Surrogate-model predictions

rhombohedral LaAlO3, K_i interstitial beside B at a La site by ML-HSE06 → binding energy (positive if they attract) (between neutral defects) 1.72 eV
4H-SiC (P63mc), vacancy of Si next to interstitial vanadium (V, which isn't a vacancy) by surrogate HSE → binding energy (V_Si (q = 0) + vanadium_i (q = +2) ⇌ (V_Si-vanadium_i) (q = +2), positive = bound) 3.87 eV
corundum (Al2O3), Fe_Al-Sr_Al complex by surrogate HSE06 → binding energy evaluated at the conduction band's bottom -0.55 eV
monoclinic HfO2, complex of Y substituting for Hf and a V_Hf vacancy by ML-predicted HSE06 → binding energy (positive if they attract) (Fermi level at the host's own trapped hole's level) 0.16 eV
wurtzite GaN (P63mc), Cl_i interstitial beside an yttrium atom occupying a gallium site by estimated HSE06 → binding energy associated with Y_Ga(0) + Cl_i(0) → Y_Ga–Cl_i(0) 0.47 eV
zinc-blende GaP, Be_Ga-La_Ga complex by estimated HSE06 → binding energy of the complex formed via Be_Ga(-1) + La_Ga(0) → Be_Ga–La_Ga(-1) 0.25 eV
diamond, N-on-C substitution immediately neighbouring a single Co interstitial by ML-predicted HSE06 → binding energy of the complex formed via N_C(0) + Co_i(0) → N_C–Co_i(0) 2.88 eV
monoclinic ZrO2, complex of silicon in place of one oxygen atom and an extra, interstitial potassium atom by surrogate HSE06 → binding energy evaluated at the host's own trapped hole's level -0.62 eV
anatase TiO2 (I41/amd), Ca occupying one Ti site next to Cr at an interstitial site by surrogate HSE06 → binding energy (Fermi level at mid-gap) 0.9 eV
InGaZnO4 (P2/m), one Y atom in place of a host Zn atom directly beside the Sn-on-Ga substitution, an ordered alloy by ML-predicted HSE06 → binding energy (positive if they attract) (Sn_Ga(+1) + Y_Zn(+1) → Sn_Ga–Y_Zn(+2)) -0.29 eV
cubic Y2O3 (Ia-3), substitutional Zn on the Y site as a nearest neighbour of the H interstitial by ML-estimated HSE06 → association energy for Zn_Y(0) + H_i(+1) → Zn_Y–H_i(+1) 0.63 eV
β-Ga2O3 (C2/m), interstitial Li next to interstitial vanadium (V, which isn't a vacancy) by estimated hybrid DFT (HSE06) → pair binding energy for Fermi level at the host's own trapped hole's level (positive = bound) -0.84 eV
alpha-quartz SiO2 (P3221), Ca on Si's site next to Ge on Si's site by ML-predicted HSE06 → charge-conserving binding energy for Ca_Si(-1) + Ge_Si(0) → Ca_Si–Ge_Si(-1) 0.2 eV
c-Si, substitutional S on the Si site immediately neighbouring the Cu_i defect by surrogate HSE06 → association energy for S_Si(0) + Cu_i(0) → S_Si–Cu_i(0) 1.14 eV
wurtzite ZnO (P63mc), nearest-neighbour pair of an extra C atom between lattice sites and substitutional Sb on the Zn site by ML-HSE06 → binding energy of the complex formed via Sb_Zn(+2) + C_i(+1) → Sb_Zn–C_i(+3) -0.06 eV
rutile GeO2, C on O's site next to interstitial Na by ML-HSE06 → binding energy (attraction positive) for C_O(0) + Na_i(+1) → C_O–Na_i(+1) 0.32 eV
wurtzite AlN (P63mc), Zn on Al's site next to Zr on Al's site by surrogate HSE06 → binding energy (positive if they attract) (Zn_Al(0) + Zr_Al(+1) → Zn_Al–Zr_Al(+1)) 0.16 eV
tetragonal rutile SnO2, one Ni atom in an interstitial position paired with N occupying one O site at nearest-neighbour distance by estimated HSE06 → binding energy for E_F pinned at the valence band's top -2.7 eV
bixbyite In2O3, first-neighbour pair formed by the S-on-O substitution and substitutional Hf on the In site by ML-predicted HSE06 → binding energy for Hf_In(+1) + S_O(+6) → Hf_In–S_O(+7) -1.72 eV
rock-salt MgO, Ga on O's site next to Zn on Mg's site by ML-HSE06 → binding energy (positive if they attract) (Ga_O(-1) + Zn_Mg(0) → Ga_O–Zn_Mg(-1)) 0.96 eV
Hf0.5Zr0.5O2 in hafnia's polar orthorhombic form, with Hf and Zr in alternate (001) planes, Se_O substitution next to tungsten substituting for hafnium by ML-estimated HSE06 → neutral complex dissociation energy 0.65 eV
cubic BN, 1NN complex of C at a site normally held by B with the Cr_i defect by ML-estimated HSE06 → binding energy of the pair in charge state 0 2.84 eV
SiGe, ordered as zinc blende (the real alloy is random), interstitial F next to interstitial Na by ML-predicted HSE06 → binding energy when E_F lies at the conduction band's bottom 0.56 eV
hafnon, HfSiO4, Ag_Si-Ge_Si pair by ML-predicted HSE06 → binding energy (attraction positive) for Ag_Si(0) + Ge_Si(0) → Ag_Si–Ge_Si(0) 0.1 eV
diamond-cubic Ge, Mg_Ge-V_Ge complex by surrogate HSE06 → reaction energy gain for Mg_Ge(-2) + v_Ge(0) → Mg_Ge–v_Ge(-2) 1.42 eV
zinc-blende BAs, Ca_B substitution next to interstitial Co by estimated HSE06 → association energy for Ca_B(0) + Co_i(+1) → Ca_B–Co_i(+1) 0.62 eV
B3 AlAs, single Na interstitial next to an interstitial H atom by ML-predicted HSE06 → binding energy (positive if they attract) (H_i(-1) + Na_i(+1) → H_i–Na_i(0)) 0.74 eV
orthorhombic Si2N2O, substitutional nickel on the silicon sublattice beside chlorine replacing a nitrogen atom by ML-estimated HSE06 → fixed-charge binding energy (q = -3) 1.24 eV
fluorite CaF2, complex of P substituting for F and a Zr_Ca substitution by ML-estimated HSE06 → binding energy for E_F pinned at the conduction band's bottom 0.91 eV
zinc-blende GaAs (F-43m), F on As's site next to interstitial Be by ML-predicted HSE06 → equilibrium binding energy at the valence band's top -0.33 eV